| crystal | space group | system | method | remark | result |
|---|---|---|---|---|---|
| Rb2PdO2 | Immm | neutral O vacancy, O-rich | ML-r²SCAN | - | formation energy 3.28 eV |
| R-3m Bi2Te2S(0001) on P-3m1 PtS2(0001) | - | - | ML-r2SCAN+rVV10 with HSE06 band edges | - | valence offset (film less substrate) 0.35 eV |
| IrNi in contact with a-Al2O3 | - | - | ML-r²SCAN | a learned potential made the glass | unrelaxed work of separation 1.60 J/m² |
| Mn4GaC2 | Cmcm | (0 2 1) face | ML-r²SCAN | - | surface energy 1.70 J/m² |
| AlSrON glass (25.4 at.% Al, 23.4 at.% Sr, 30.7 at.% O and 20.5 at.% N) | - | - | an ML model of a learned potential | - | density 3.79 g/cm³ |
| LaSmGaFeO6 | Pc | (1 1 1) face | ML-r²SCAN | - | surface energy 1.28 J/m² |
| Li2ZnGeS4 | Pc | (0 1 0) face | ML-r²SCAN | - | surface energy 0.37 J/m² |
| CuBeSi3As5 | P1 | - | ML-r²SCAN | - | predicted band gap 0.80 eV |
| Al2SrF8 | C2/m | - | ML-HSE | - | predicted band gap 9.60 eV |
| BiAlO3/La0.5Y0.5AlO3 on CaTiO3(001) | - | - | an ML model of a dielectric-dependent hybrid + spin-orbit coupling | this method failed a lab check | hole barrier from the first layer into the second 1.07 eV |
| tantalum hafnium tellurium oxide glass (Hf/(Ta+Hf+Te) = 0.37, Te/(Ta+Hf+Te) = 0.07) | - | - | ML-r2SCAN with HSE06's shift | a learned potential made the glass; this method failed a lab check | predicted Tauc gap 4.63 eV |
| Hf4TiMnO12 | P2_1 | (0 1 3) face | ML-r²SCAN | - | surface energy 1.40 J/m² |
| Si/Si0.46875Ge0.40625Sn0.125, pseudomorphic on Si0.75Ge0.25(001) | - | - | ML-HSE06 + spin-orbit coupling | this method failed a lab check | electron barrier from the first layer into the second 0.27 eV |
| C14H30O22S2Zn | P-1 | (0 1 0) face, from the bulk band edges | ML-r²SCAN | - | ionization energy 5.87 eV |
| ZrTaSi2AsS | P4/nmm | - | ML-r²SCAN | - | shear modulus 101 GPa |
| GeS2 | P2_1/c | - | ML-r2SCAN+rVV10, without spin-orbit coupling, over all directions | - | electron effective mass 0.92 electron masses |
| ZrS3 monolayer on a VTe2 electrode | - | - | ML-r2SCAN+rVV10 | - | unrelaxed work of separation 0.30 J/m² |
| K2BaS2 | P31m | - | ML-HSEsol | - | predicted band gap 3.52 eV |
| Te-In-Ga-S glass (29 at.% In, 19 at.% Ga and 18 at.% S, balance Te) | - | - | ML-r²SCAN | a learned potential made the glass | static dielectric constant 21.0 |
| NdP5O14 | P2_1/c | - | ML-r²SCAN | - | hole mass 20.6 m_e |
| InAlSb (12.5% In)/In0.1875Al0.25Ga0.5625Sb, pseudomorphic on GaAs(001) | - | - | ML-HSE06 + spin-orbit coupling | this method failed a lab check | electron barrier from the first layer into the second 0.17 eV |
| Na(110) on orthorhombic perovskite-type YAlO3(001) | - | - | ML-r2SCAN+rVV10 | this method failed a lab check | work of separation 0.75 J/m² |
| Ti-Si-O glass (cation ratio Ti:Si = 66:34) | - | - | ML-r²SCAN | a learned potential made the glass | static dielectric constant 14.0 |
| film of a-Si0.8Y0.2O1.9 on Si | - | - | ML-r2SCAN with hybrid band edges | a learned potential made the glass; this method failed a lab check | electron barrier 2.60 eV |
| Nb2As3 | C2/m | - | ML-r²SCAN | - | shear modulus 76 GPa |
| KO(010)/CuSe2(101) | - | - | ML-r2SCAN+rVV10 | this method failed a lab check | work of separation 0.53 J/m² |
| K3Al2Ga4Cu6 | I4/mmm | (1 1 2) face | ML-r²SCAN | - | surface energy 0.55 J/m² |
| MgAl6Zn3In3Te6 | P4/mmm | - | ML-r²SCAN | - | mean linear thermal expansion at 300 K 17.2 ppm/K |
| La3Ag3Sb4 | I-43d | V_Sb defect, in the growth regime where the defect forms most readily | ML-r2SCAN+rVV10 with HSE06 band edges | further charges may be stable | formation energy with Fermi level in mid gap 2.08 eV |
| InBO3 | R-3c | Si on B's site | ML-HSE | further charges may be stable | transition level above valence band (+1/0) 4.46 eV |
| TbNi6Sn4 | R-3m | - | ML-r2SCAN, quasi-harmonic to first order | - | mean linear thermal expansion at 300 K by r2SCAN 16.8 10⁻⁶/K |
| In(110) deposited on cubic C(110), fit 2 | - | - | ML-r2SCAN+rVV10 with HSE06 band edges | this method failed a lab check | electron barrier 4.14 eV |